Surrogate-model predictions

1. Pbca PdS2(001) on P-4m2 InGaP2(112) [zincblende (110)]: surrogate r2SCAN+rVV10 work of separation 0.29 J/m²
2. Ti$_3$SiC$_2$(0001) (P6$_3$/mmc)/Sr$_3$Ti$_2$O$_7$(001) (I4/mmm) interface: surrogate r2SCAN+rVV10 (remark: this method failed a lab check: work of separation) work of separation 1.92 J/m²
3. Hf(0001) (P6$_3$/mmc)/Ni$_2$Si(101) (Pnma) interface: surrogate r2SCAN+rVV10 work of separation 4.61 J/m²
4. Nb(110) on RuO2(100) (rutile structure): surrogate r2SCAN+rVV10 (remark: this method has passed no lab check, and failed one on pairs that react) work of separation 4.9 J/m²
5. Ti$_6$Ge$_5$(110) (Ibam)/Ir(111) (Fm$\bar{3}$m) interface: surrogate r2SCAN+rVV10 work of separation 5.29 J/m²
6. InGaSb$_2$(100) (P$\bar{4}$m2) [zincblende (110)]/ZnSiAs$_2$(110) (I$\bar{4}$2d) interface: surrogate r2SCAN+rVV10 work of separation 0.74 J/m²
7. TaAs(103) (I4$_1$md)/ScPt(110) (Pm$\bar{3}$m) interface: surrogate r2SCAN+rVV10 work of separation 2.15 J/m²
8. Mo(110) (Im$\bar{3}$m)/YbHg(111) (Pm$\bar{3}$m) interface: surrogate r2SCAN+rVV10 work of separation 2.57 J/m²